crystal & space group & case & theory & migration energy ΔE$_{m}$ [eV] \\
\hline
Y2Si2O7 & P21/c & Y migration by the interstitial mechanism, charge: 3, path: the easiest & ML-HSE06 on a learned potential's paths & 1.61 \\
MgSiN$_{2}$ (magnesium silicon nitride) & Pna2$_{1}$ & V$_{Mg}$ migration, ion charge: 2, path: the easiest & ML-HSE06 on a learned potential's paths & 0.62 \\
SrCaV$_{2}$O$_{7}$ & Pnma & Vac$_{Ca}$ migration, ion charge: 2, path: the easiest & ML-HSE06 on a learned potential's paths & 1.30 \\
PtRh$_{4}$ & I4/m & V$_{Rh}$ migration, path: the easiest & ML-r2SCAN on a learned potential's paths & 1.79 \\
CsTi$_{3}$O$_{6}$ & Immm & V$_{O}$ migration, path: the easiest & ML-r2SCAN on a learned potential's paths & 1.05 \\
Rb$_{2}$UTaO$_{6}$ & Fm$\bar{3}$m & V$_{O}$ migration, ion charge: -2, path: the easiest & ML-r2SCAN+U on a learned potential's paths & 1.21 \\
Mg$_{2}$HgTeSe$_{2}$ & Cc & Se hopping between interstitial positions, path: the easiest & ML-r2SCAN+rVV10 on a learned potential's paths & 0.43 \\
ScAl$_{2}$InAs$_{4}$ & I$\bar{4}$2m & Al hopping between interstitial positions, ion charge: 3, path: the easiest & ML-HSE06 on a learned potential's paths & 1.02 \\
NiCr$_{2}$O$_{7}$ (nickel(II) dichromate) & I4$_{1}$/a & V$_{Ni}$ migration, ion charge: 2, path: the easiest & ML-r2SCAN on a learned potential's paths & 1.58 \\
cuprite-type aurous oxide & - & V$_{Au}$ migration, ion charge: 1, path: the easiest & ML-r2SCAN on a learned potential's paths & 0.35 \\
Ba$_{16}$Ce$_{9}$Th$_{3}$Ti$_{4}$O$_{48}$ & I4mm & V$_{Ba}$ migration, ion charge: 2, path: the easiest & ML-r2SCAN on a learned potential's paths & 2.12 \\
NaGaSe$_{2}$ & I$\bar{4}$2d & Na hopping between interstitial positions, ion charge: 1, path: the easiest & ML-HSE06 on a learned potential's paths & 0.07 \\
Ba$_{4}$HfZr$_{3}$O$_{12}$ & I4mm & V$_{O}$ migration, ion charge: -2, path: the easiest & ML-HSE06 on a learned potential's paths & 0.72 \\
KGdPo2 & R-3m & K migration by the interstitial mechanism, path: the easiest & ML-r2SCAN on a learned potential's paths & 0.35 \\
AgFeCr$_{2}$O$_{8}$ & I$\bar{4}$m2 & V$_{Ag}$ migration, ion charge: 1, path: the easiest & ML-HSE06 on a learned potential's paths & 1.54 \\
AgRhSi & F$\bar{4}$3m & Ag hopping between interstitial positions, path: the easiest & ML-r2SCAN on a learned potential's paths & 0.16 \\
FrReO$_{4}$ & I4$_{1}$/a & V$_{O}$ migration, ion charge: -2, path: the easiest & ML-r2SCAN on a learned potential's paths & 0.57 \\
IrMoO$_{6}$ & R$\bar{3}$ & O hopping between interstitial positions, path: the easiest & ML-r2SCAN+U on a learned potential's paths & 0.89 \\
Ba$_{2}$SrHf$_{3}$O$_{9}$ & P$\bar{3}$m1 & V$_{Sr}$ migration, ion charge: 2, path: the easiest & ML-r2SCAN on a learned potential's paths & 3.95 \\
NiTiO3 & R-3 & O migration by the vacancy mechanism, charge: -2, path: the easiest & ML-HSE06 on a learned potential's paths & 0.93 \\
Sr$_{2}$NiGe$_{3}$ & Pmm2 & V$_{Ge}$ migration, path: the easiest & ML-r2SCAN on a learned potential's paths & 0.91 \\
LaGaO$_{3}$ (lanthanum gallium oxide) & R$\bar{3}$c & V$_{La}$ migration, ion charge: 3, path: the easiest & ML-r2SCAN on a learned potential's paths & 3.82 \\
Ba$_{7}$Pd$_{5}$ & C2/m & V$_{Ba}$ migration, path: the easiest & ML-r2SCAN on a learned potential's paths & 0.53 \\
MnSc3Sb6 & R3 & Sb migration by the vacancy mechanism, path: the easiest & ML-r2SCAN on a learned potential's paths & 0.62 \\
Zn3Ga4NiPd6Au10 & P4/mmm & Au migration by the vacancy mechanism, path: the easiest & ML-r2SCAN on a learned potential's paths & 0.63 \\
ZnCrO$_{2}$ & Pna2$_{1}$ & V$_{Zn}$ migration, path: the easiest & ML-r2SCAN on a learned potential's paths & 0.65 \\
Sr$_{2}$AgPd$_{3}$Sn$_{4}$ & P$\bar{4}$m2 & V$_{Sr}$ migration, path: the easiest & ML-r2SCAN on a learned potential's paths & 2.32 \\
Sr$_{3}$HfO$_{5}$ & Pnma & V$_{Hf}$ migration, ion charge: 3, path: the easiest & ML-r2SCAN on a learned potential's paths & 2.84 \\
Pd$_{5}$AlSe & P4/mmm & Se hopping between interstitial positions, path: the easiest & ML-r2SCAN on a learned potential's paths & 1.22 \\
Mg$_{6}$SiSn$_{6}$GeO$_{16}$ & Fm$\bar{3}$m & V$_{Mg}$ migration, ion charge: 2, path: the easiest & ML-r2SCAN on a learned potential's paths & 1.60 \\
BaGaPaO$_{5}$ & C2/c & V$_{Ba}$ migration, ion charge: 2, path: the easiest & ML-r2SCAN on a learned potential's paths & 2.09 \\
LiPdCl$_{4}$ & P$\bar{1}$ & Cl hopping between interstitial positions, ion charge: -1, path: the easiest & ML-r2SCAN+rVV10 on a learned potential's paths & 0.51 \\